Machine-learning estimates, not calculations

Within surrogate r²SCAN+rVV10, I4/m Ti4O5(100) on I41/amd Sn(110) is found to have a work of interfacial separation of 1.69 J/m2. R-3m Ba3Nb2O8(01-12) on P4/nmm thorium oxysulfide (001) was studied in surrogate r²SCAN+rVV10, where its work of interfacial separation equals 0.93 J/m2. nickel monoaluminide (110) deposited on Sn-terminated calcium stannate (010) (orthorhombic perovskite type) was studied in surrogate r²SCAN+rVV10 (remark: this method failed a lab check: a work of adhesion's change between two substrates), where its work of separation (WoS) equals 2.23 J/m2. Within surrogate r²SCAN+rVV10, Ibam Ti6Ge5(110) on Fd-3m LaRu2(111) is found to have a work of interfacial separation of 3.11 J/m2. Within surrogate r²SCAN+rVV10, Pm-3m LuPd(110) on P2/c indium tantalate (010) (remark: this method failed a lab check: work of separation) is found to have a work of interfacial separation of 2.66 J/m2. Pnma chrome carbide (001) on P4/nmm lanthanum fluorosulfide (101) was studied in surrogate r²SCAN+rVV10 (remark: this method failed a lab check: work of separation), where its work of interfacial separation equals 1.71 J/m2. Cmcm CrB(010) on P42/mnm SnO2(101) was studied in surrogate r²SCAN+rVV10 (remark: this method failed a lab check: work of separation), where its work of interfacial separation equals 3.21 J/m2. Within surrogate r²SCAN+rVV10, P-62m Pt2Ge(10-10) on Pnma titanium monosilicide (001) is found to have a work of interfacial separation of 3.82 J/m2. I4/mcm cobalt distannide (101) on P42/mnm iridium oxide (110) was studied in surrogate r²SCAN+rVV10, where its work of interfacial separation equals 2.08 J/m2. I-4 Zr3Te(110) on Pnma cesium lead bromide (010) was studied in surrogate r²SCAN+rVV10 (remark: this method failed a lab check: work of separation), where its work of interfacial separation equals 2.01 J/m2. Within surrogate r²SCAN+rVV10, Fm-3m dirhodium phosphide (110) on Fm-3m iridium(100) is found to have a work of interfacial separation of 4.6 J/m2. Within surrogate r²SCAN+rVV10, P6/mmm YCo5(0001) on Fm-3m Rh(100) is found to have a work of interfacial separation of 4.47 J/m2. Within surrogate r²SCAN+rVV10, P-43m copper tantalum selenide (100) on Fd-3m zinc gallate (100) is found to have a work of interfacial separation of 1.21 J/m2. Within surrogate r²SCAN+rVV10, Fm-3m sodium bromide (100) on Amm2 barium titanate (100) is found to have a work of interfacial separation of 1.06 J/m2. Within surrogate r²SCAN+rVV10, P63/mmc holmium(0001) on Cmcm Hf3AlN(021) is found to have a work of interfacial separation of 3.2 J/m2. Within surrogate r²SCAN+rVV10, Im-3m tungsten(110) on Pnma germanium selenide (100) (remark: this method failed a lab check: work of separation) is found to have a work of interfacial separation of 2.11 J/m2. Within surrogate r²SCAN+rVV10, Fd-3m ScNi2(100) on Fm-3m magnesium oxide (100) (remark: this method failed a lab check: work of separation) is found to have a work of interfacial separation of 1.09 J/m2. Within surrogate r²SCAN+rVV10, Fm-3m Co2MnSi(211) on Pnma ZrPtGe(001) is found to have a work of interfacial separation of 3.7 J/m2. Within surrogate r²SCAN+rVV10, P6/mmm titanium diboride (10-11) on Fm-3m aluminum(100) is found to have a work of interfacial separation of 2.88 J/m2. P-3m1 Ni2In3(10-10) on P6/mmm LaCu2(10-11) was studied in surrogate r²SCAN+rVV10, where its work of interfacial separation equals 2.43 J/m2. Within surrogate r²SCAN+rVV10, Pm-3m YZn(110) on C2/c tantalum pentoxide (100) (remark: this method failed a lab check: work of separation) is found to have a work of interfacial separation of 1.77 J/m2. R-3c praseodymium aluminate (11-20) on I41/amd titanium dioxide (101) was studied in surrogate r²SCAN+rVV10, where its work of interfacial separation equals 1.67 J/m2. Within surrogate r²SCAN+rVV10, P4/mmm MnGa(001) on I-42d magnesium germanium arsenide (110) (remark: this method failed a lab check: work of separation) is found to have a work of interfacial separation of 2.28 J/m2. Pm-3m AuZn(110) on P4/mmm CoPt(100) was studied in surrogate r²SCAN+rVV10, where its work of interfacial separation equals 3.25 J/m2. Within surrogate r²SCAN+rVV10, Cmcm scandium monogermanide (111) on P42/mnm iridium oxide (100) is found to have a work of interfacial separation of 4.57 J/m2. I4/mmm titanium trialuminide (001) on Fm-3m Co2FeAl(110) was studied in surrogate r²SCAN+rVV10, where its work of interfacial separation equals 3.85 J/m2. Within surrogate r²SCAN+rVV10, Pm-3m MgAg(110) on P6/mmm tantalum diboride (10-12) is found to have a work of interfacial separation of 2.39 J/m2. Sc(0001) on NiSi(111) (MnP structure) was studied in surrogate r²SCAN+rVV10 (remark: this method has passed no lab check, and failed one on pairs that react), where its work of separation (WoS) equals 4 J/m2. P63/mmc lutetium(10-10) on I4/mmm titanium trialuminide (112) was studied in surrogate r²SCAN+rVV10, where its work of interfacial separation equals 2.77 J/m2. Within surrogate r²SCAN+rVV10, I41/amd Sn(100) on P-4m2 InGaP2(100) [zincblende (110)] (remark: this method failed a lab check: work of separation) is found to have a work of interfacial separation of 0.82 J/m2. Pm-3n Mo3Ge(111) on P6/mmm YGa2(11-20) was studied in surrogate r²SCAN+rVV10, where its work of interfacial separation equals 3.59 J/m2. Within surrogate r²SCAN+rVV10, Pnma SrNbO3(010) on Pm-3m cesium chloride (110) (remark: this method failed a lab check: work of separation) is found to have a work of interfacial separation of 0.8 J/m2.